Crystal  Space group  Functional  ε2^inter(3 eV)
Zr₈Pa₇Co₂Mo₁₄C₄₃  Immm  ML-DFT-r2SCAN  14.8
Zr₂VPd  P4/mmm  ML-DFT-r2SCAN  13.9
Zn2Pt5BeB2  P4/mbm  ML-DFT-r2SCAN  12.7
ScGa9Fe11Pd2  P4/nmm  ML-DFT-r2SCAN  13.4
La3Rh3Au2  P-62m  ML-DFT-r2SCAN  15.2
HfTi₃C₂  P3̄m1  ML-DFT-r2SCAN  12.0
HfPt₂Cu  Pmmn  ML-DFT-r2SCAN  15.0
BaPt₉Ge₃  C2/m  ML-DFT-r2SCAN  13.6